The numbers that follow are not calculations or measurements: all are machine-learned estimates of what the specified method would give. Some random noise has been added.

As for an interface holding 11.0 C atoms per square nanometre between Ru(0001) and α-cristobalite-type SiO2(101) (remark: this method failed a lab check: a work of adhesion's change between two substrates), the relaxed work of separation (cost per unit area of detaching the film, with the impurity on the more favourable face) with ML-r2SCAN+rVV10 comes out at about 0.44 J/m2.
For substitutional Sb on the Si site at an interface site in the CoSi2/Si(111) stack (remark: an idealized interface), the energy of segregation (dopant at the optimal interface site minus dopant in the semiconductor) expected from ML-r2SCAN is -0.9 eV.
ML-r2SCAN puts the segregation energy (best interface site versus semiconductor bulk, negative values favour pile-up) for an interstitial W atom at the buried interface of Tm-covered SiGe(001) (remark: an idealized interface) at -2.23 eV.
Within the ML-r2SCAN+rVV10 approximation, the separation energy per unit area (after relaxation, impurity kept on the side that minimizes the energy) for a layer of Os(0001) on a substrate of ReB2(11-20) (rhenium diboride structure) with 12.0 atoms/nm² of Si sandwiched between them (remark: this method has passed no lab check, and failed one on pairs that react) takes the value 4.19 J/m2.
At the ML-HSE06 level, the pair binding energy (energy of the isolated neutral defects minus that of the neutral pair) for Al occupying one Ge site with one Cr atom in place of a host Ge atom as its nearest neighbour in germanium is -0.2 eV.
The ML-HSE06 value of the defect-pair binding energy for a single Co atom replacing Zn next to an extra N atom between lattice sites in ZnSe (remark: all defects neutral) is about 2.98 eV.
